Machine-learning estimates, not calculations

diamond, interstitial Ni beside Sb on the C site; ML-HSE06 (remark: shallow levels aren't counted); transition level above valence band (+1/0): 2.8 eV
monoclinic HfO2, Lu atom occupying a Hf site paired with a Sn_Hf substitution; ML-estimated HSE06 (remark: shallow levels aren't counted); location of ε(-1/-3) above the valence band edge: 4.73 eV
wurtzite GaN, Ge_Ga-Zn_Ga complex; surrogate HSE06; neutral-state association energy: 3.38 eV
α-quartz SiO2, O vacancy adjacent to the K interstitial; ML-predicted HSE06 (remark: shallow levels aren't counted); transition level above valence band (+3/+1): 1.79 eV
4H-SiC, Ni_C-Sc_Si complex; ML-HSE06; binding energy for all-neutral constituents: 1.97 eV
HfZrO4 (Pc), complex of the Li_i defect and a single Na atom replacing Zr at nearest-neighbour separation, an ordered alloy; ML-HSE06 (remark: shallow levels aren't counted); (+2/+1) level measured from the valence band maximum: 0.52 eV
zinc-blende AlAs, F on As's site next to F on As's site; ML-estimated HSE06; binding energy in the neutral charge state: 1.17 eV
diamond cubic Si (Fd-3m), Ga_Si-Be_i pair; estimated HSE06; binding energy for all-neutral constituents: 1.17 eV
corundum (Al2O3), Lu on Al's site next to interstitial O; ML-predicted HSE06 (remark: shallow levels aren't counted); +2/+1 level relative to the VBM: 0.23 eV
zinc-blende GaP (F-43m), nearest-neighbour configuration of Mg at a site normally held by Ga and a single Ba atom replacing Ga; ML-estimated HSE06 (remark: shallow levels aren't counted); position of the +1/0 level above the VBM: 0 eV
rhombohedral LiTaO3, interstitially diffusing Mn with charge +3; ML-predicted r2SCAN; migration barrier: 2 eV
β-Si3N4, Fe at an interstitial site in the first coordination shell of the Li interstitial; ML-HSE06 (remark: shallow levels aren't counted); position of the +3/+2 level above the VBM: 0.02 eV
sinoite (Si2N2O), Ca on Si's site next to Mn on Si's site; estimated HSE06 (remark: shallow levels aren't counted); 0/-1 level, VBM-referenced: 1.73 eV
β-Ga2O3, 1NN complex of one Be atom in place of a host Ga atom with one As atom in place of a host Ga atom; estimated HSE06; binding energy (positive if they attract) (As_Ga(0) + Be_Ga(-1) → As_Ga–Be_Ga(-1)): 0.14 eV
monoclinic ZrO2, As_Zr-Cl_O complex; ML-estimated HSE06 (remark: shallow levels aren't counted); location of ε(+4/+2) above the valence band edge: 0.3 eV
cubic BN, Cl at a site normally held by N directly beside an extra Ni atom between lattice sites; ML-predicted HSE06; equilibrium binding energy at the valence band's top: -2.67 eV
wurtzite ZnO, nearest-neighbour configuration of N at an interstitial site and Al on the Zn sublattice; surrogate HSE06; fixed-charge binding energy for Al_Zn(+1) + N_i(-1) → Al_Zn–N_i(0): 1.05 eV
rutile TiO2 (P42/mnm), vacancy on the titanium site next to a cobalt interstitial; ML-estimated HSE06; neutral-state association energy: 4.53 eV
periclase (MgO), Ag on the Mg sublattice and one Sr atom in place of a host Mg atom side by side; surrogate HSE06; binding energy (positive if they attract) (Fermi level at the conduction band's bottom): 0.13 eV
BAs, mobile interstitial Ti, q = +2, zinc-blende; surrogate r2SCAN; diffusion barrier: 2.51 eV
bixbyite In2O3, first-neighbour pair formed by Be occupying one In site and one K atom in place of a host In atom; ML-HSE06 (remark: shallow levels aren't counted); E_C − ε(-1/-2): 0.74 eV